Estimates, from a fitted model

Each compound, then its ML-estimated C11 [gigapascals]
MnAg2Sn: 80
HfAl5: 190
aluminum carbide (AlC₃): 290
intermetallic Fe₁.₈Co₀.₂Ni: 180
lutetium zirconium oxide (Lu₂Zr₂O₇): 320
Ni0.9Pt0.1: 270
EuTe₀.₅₈S₀.₄₂: 90
intermetallic Ca₀.₉₆Ni₀.₀₄: 27
Sr3MgSb2O9: 230
Zn₃Al₂Ge₃O₁₂: 270
CuClF [P4/nmm]: 62
intermetallic NbTi₀.₉₅Zr₀.₀₅V: 170
Sr2Sb5: 63
intermetallic Nd₀.₇Yb₀.₃: 41
BaNaF3: 100
Ba₃CoP₂O₉: 140